Estimated by a model fitted to DFT

P63/mmc Ru(0001) on Pn-3m SiC2N4(110) by surrogate r2SCAN+rVV10 (remark: this method failed a lab check: work of separation) → work per unit area to separate the interface into two free surfaces 0.87 J/m²
BaPd(010) with an Os(0001) overlayer by surrogate r2SCAN+rVV10 → work per unit area to separate the interface into two free surfaces 1.73 J/m²
Ag2GeS3(100) with a Fe(110) overlayer by surrogate r2SCAN+rVV10 (remark: this method failed a lab check: work of separation) → work per unit area to separate the interface into two free surfaces 1.94 J/m²
P63/mmc La(0001) on R-3m RbHoO2(10-11) by surrogate r2SCAN+rVV10 (remark: this method failed a lab check: work of separation) → work per unit area to separate the interface into two free surfaces 1.06 J/m²
V2AlC(0001) with a CuAu3(110) overlayer by surrogate r2SCAN+rVV10 → work per unit area to separate the interface into two free surfaces 3.87 J/m²
Ni3Si(110) with a Pt2Ge(10-10) overlayer by surrogate r2SCAN+rVV10 → work per unit area to separate the interface into two free surfaces 3.88 J/m²
Rh2S3(010) with a CuInTe2(110) overlayer by surrogate r2SCAN+rVV10 → work per unit area to separate the interface into two free surfaces 1.13 J/m²
YRh2(110) with a Pd4Se(100) overlayer by surrogate r2SCAN+rVV10 → work per unit area to separate the interface into two free surfaces 3.78 J/m²
I4/mmm Bi2O2Se(112) on Pnnm CaBr2(100) by surrogate r2SCAN+rVV10 → work per unit area to separate the interface into two free surfaces 0.22 J/m²
Rb2PtCl6(111) with a BaNbO3(111) overlayer by surrogate r2SCAN+rVV10 (remark: this method failed a lab check: work of separation) → work per unit area to separate the interface into two free surfaces 1.66 J/m²
Cs(110) with a Na(100) overlayer by surrogate r2SCAN+rVV10 → work per unit area to separate the interface into two free surfaces 0.25 J/m²
P42/mnm FeGa3(001) on P4/nmm SnO(001) by surrogate r2SCAN+rVV10 → work per unit area to separate the interface into two free surfaces 0.47 J/m²